Estimates for ideal, clean interfaces

| Crystal | Theory | Remark | Result |
|---|---|---|---|
| Nb3B2(111) [P4/mbm]/MgF2(101) [P42/mnm] | ML-predicted r²SCAN+rVV10 | this method failed a lab check: work of separation | ideal work of separation (W_sep) 1.4 J/m² |
| Li(100) [Im-3m]/RuAl2(001) [Fddd] | ML-predicted r²SCAN+rVV10 | this method failed a lab check: work of separation | ideal work of separation (W_sep) 1.7 J/m² |
| Pnma Cr3C(001) on P-31c Ti3O(10-10) | ML-predicted r²SCAN+rVV10 | - | ideal work of separation (W_sep) 4.9 J/m² |
| P63/mmc Ti2InN(0001) on Pm-3m Fe4N(110) | ML-predicted r²SCAN+rVV10 | - | ideal work of separation (W_sep) 4.7 J/m² |
| R-3c TeO3(01-12) on P-1 HfZrO4(001) [baddeleyite (001)] | ML-predicted r²SCAN+rVV10 | - | ideal work of separation (W_sep) 3.2 J/m² |
| TiAlN2(110) [P4/mmm] [rock salt (100)]/NdGa2(10-12) [P6/mmm] | ML-predicted r²SCAN+rVV10 | - | ideal work of separation (W_sep) 1.6 J/m² |
| RhSi(111) [P213]/La2GeI2(0001) [R-3m] | ML-predicted r²SCAN+rVV10 | this method failed a lab check: work of separation | ideal work of separation (W_sep) 0.7 J/m² |
| MnBi(10-10) [P63/mmc]/FeCo(110) [Pm-3m] | ML-predicted r²SCAN+rVV10 | - | ideal work of separation (W_sep) 2.4 J/m² |
| Cs2O(0001) [R-3m]/SrMg2N2(10-11) [P-3m1] | ML-predicted r²SCAN+rVV10 | - | ideal work of separation (W_sep) 0.2 J/m² |
| CuAu(101) on rock salt-structured BaO(001) | ML-predicted r²SCAN+rVV10 | this method failed a lab check: a work of adhesion's change between two substrates | separation work 0.9 J/m² |
| NaBr(100) [Fm-3m]/BaMoO4(001) [I41/a] | ML-predicted r²SCAN+rVV10 | - | ideal work of separation (W_sep) 0.3 J/m² |
| Fd-3m ZrMo2(111) on Fm-3m Mg2Ge(111) | ML-predicted r²SCAN+rVV10 | this method failed a lab check: work of separation | ideal work of separation (W_sep) 2.5 J/m² |